Machine-learning estimates, not calculations

O at an interstitial site immediately neighbouring As on the O sublattice in monoclinic HfO2 (P21/c) was studied in ML-predicted HSE06, where its charge-neutral pair binding energy equals 2.71 eV.

Interstitial Cr directly beside one Al atom in place of a host C atom in 4H-SiC was studied in ML-estimated HSE06, where its binding energy (positive if they attract) (Al_C(-1) + Cr_i(+1) → Al_C–Cr_i(0)) equals 1.18 eV.